ML-r2SCAN predicts that LaMn14Al16Fe8 (space group R-3m) has a formation energy per atom of -0.2 eV/atom.
ML-r2SCAN gives Ni₄MgPdSe₈ (nickel magnesium palladium selenide) (space group F4̄3m, No. 216) a formation energy per atom of -0.4 eV/atom.
ML-r2SCAN predicts that Na₁₂Tl₆In₂Mo₅W₇ (space group I4/mmm, No. 139) has a formation energy per atom of 0.1 eV/atom.
ML-PBEsol gives Tc₃PtRu₃P₃ (technetium platinum ruthenium phosphide) (space group P6₃mc, No. 186) a formation energy per atom of -0.5 eV/atom.
ML-r2SCAN+rVV10 gives CsRbBeI4 (space group P21/m) a formation energy per atom of -1.4 eV/atom.
ML-r2SCAN+rVV10 gives zinc-blende PdH a formation energy per atom of 0.0 eV/atom.
ML-r2SCAN+rVV10 predicts that Ac4O4Se2S (space group Amm2) has a formation energy per atom of -3.2 eV/atom.
ML-r2SCANh predicts that Ag4Rh3Bi(SO4)8 (space group C2/m) has a formation energy per atom of -1.2 eV/atom.
ML-r2SCAN gives La₃Ga₂Cu₃ intermetallic (space group Cmcm, No. 63) a formation energy per atom of -0.4 eV/atom.
ML-r2SCAN gives K₂CdGeTeSeS₂ (space group Cm, No. 8) a formation energy per atom of -0.9 eV/atom.
ML-r2SCAN predicts that Y₄TiMnNi₆ intermetallic (space group P3̄, No. 147) has a formation energy per atom of -0.3 eV/atom.
ML-r2SCAN+rVV10 predicts that Sb₈GaCa₃Se₄ (space group R3̄m, No. 166) has a formation energy per atom of -0.8 eV/atom.
ML-r2SCAN predicts that ZrV₂Ga₂ intermetallic (space group P3m1, No. 156) has a formation energy per atom of -0.4 eV/atom.
ML-r2SCAN predicts that Pb₃HfO₅ (lead hafnium oxide) (space group P2₁/m, No. 11) has a formation energy per atom of -2.0 eV/atom.
ML-r2SCAN+rVV10 gives NpAlTl3Te3S7 (space group I-42m) a formation energy per atom of -0.7 eV/atom.
ML-r2SCAN+rVV10 gives Sc₂BiAsS₆ (space group P2₁/m, No. 11) a formation energy per atom of -1.2 eV/atom.